Estimates for ideal, clean interfaces

When R32 Ni3Se2(10-11) on P63/mmc PtSb(10-11) is calculated with estimated r2SCAN+rVV10, the work of separation per unit area is 1.42 J/m2.
We ran estimated r2SCAN+rVV10 on the LuIr2 (110)/Pd2Si (10-10) interface and found that its work of separation per unit area is 3.85 J/m2.
When the ZrRu (100)/SrPd5 (10-10) interface is calculated with estimated r2SCAN+rVV10, the work of separation per unit area is 4.68 J/m2.
When the Tc (10-10)/SrRuO3 (010) interface is calculated with estimated r2SCAN+rVV10, the work of separation per unit area is 3.98 J/m2.